| formula | symmetry | theory | result |
|---|---|---|---|
| Au1 O4 Ta1 | Cmmm | ML-DFT (r2SCAN) | Poisson's ratio (μ) 0.338 |
| BaBi2Te4 | R-3m | ML-r2SCAN+rVV10 and r2SCAN | frequency of the highest polar LO mode 150 cm^-1 |
| Al1 Li1 S4 Zn2 | I4̄ | ML-r2SCAN+rVV10 | phonon free energy Fph(50 K) 47.6 meV/atom |
| F-43m CdTe(100) on P63/mmc MoTe2(0001), fit 2 | - | ML-r2SCAN+rVV10 with HSE06 band edges | conduction band offset ΔEc (positive if lower in MoTe₂) 0.36 eV |